Properties predicted by machine learning (not first-principles results):

When rhombohedral ScInTe₃ (11-20) (space group No. 161) is calculated with ML-r2SCAN, the surface energy is 0.38 J/m². When triclinic C₄H₁₂N₆O₃ (01-1) (space group No. 2) is calculated with ML-r2SCAN, the surface energy is 0.12 J/m². We ran ML-r2SCAN on tetragonal LaYZr₂ (103) (space group No. 99) and found that its surface energy is 1.09 J/m². When rhombohedral Ca₆WO₆F₆ (3-1-21) (space group No. 148) is calculated with ML-r²SCAN+rVV10, the surface energy is 0.88 J/m². We ran ML-r2SCAN on orthorhombic Hf₂N (111) (space group No. 63) and found that its surface energy is 2.05 J/m². We ran ML-r2SCAN on tetragonal NiCu₃ (102) (space group No. 123) and found that its surface energy is 1.85 J/m². When tetragonal MgIn₂I₄ (110) (space group No. 135) is calculated with ML-r2SCAN, the surface energy is 0.08 J/m². We ran ML-r2SCAN on the (110) surface of AgZn2GaTe4 (space group I-42m) and found that its surface energy is 0.31 J/m². We ran ML-r2SCAN on trigonal TaYIrO₆ (0001) (space group No. 163) and found that its surface energy is 1.21 J/m². When orthorhombic Ni₂Se₃O₈ (110) (space group No. 21) is calculated with ML-r2SCAN, the surface energy is 0.41 J/m². When trigonal YTe (0001) (space group No. 164) is calculated with ML-LDA, the surface energy is 0.78 J/m². When tetragonal BaLa₅Se₈ (121) (space group No. 82) is calculated with ML-r²SCAN+rVV10, the surface energy is 0.73 J/m². When tetragonal Y₁₂Fe₃In₂ (111) (space group No. 139) is calculated with ML-r2SCAN, the surface energy is 1.12 J/m². When monoclinic NaBi₅Nb₄O₁₈ (151) (space group No. 8) is calculated with ML-r²SCAN+rVV10, the surface energy is 1.05 J/m². We ran ML-PBEsol on orthorhombic Pt₂VZn (001) (space group No. 63) and found that its surface energy is 1.92 J/m². We ran ML-r²SCAN+rVV10 on rhombohedral Hg₅Te₄S (10-11) (space group No. 160) and found that its surface energy is 0.28 J/m². We ran ML-r²SCAN+rVV10 on monoclinic C₂H₄NaO₅P (001) (space group No. 14) and found that its surface energy is 0.35 J/m². We ran ML-PBEsol on hexagonal Mg₃O (22-41) (space group No. 191) and found that its surface energy is 0.73 J/m². We ran ML-r2SCAN on monoclinic KSc₂OTe₂ (131) (space group No. 12) and found that its surface energy is 0.31 J/m². When monoclinic MnSiO₃ (001) (space group No. 15) is calculated with ML-r2SCAN, the surface energy is 1.06 J/m². When the (010) surface of Mg3B2N4 (space group Ccce) is calculated with ML-r2SCAN, the surface energy is 0.98 J/m². When cubic Sr₂CaH₆ (111) (space group No. 225) is calculated with ML-r2SCAN, the surface energy is 0.41 J/m². When trigonal Ba₂PdI₂ (0001) (space group No. 164) is calculated with ML-r²SCAN+rVV10, the surface energy is 0.09 J/m². When orthorhombic Ta₂Al₃ (151) (space group No. 63) is calculated with ML-r2SCAN, the surface energy is 1.94 J/m².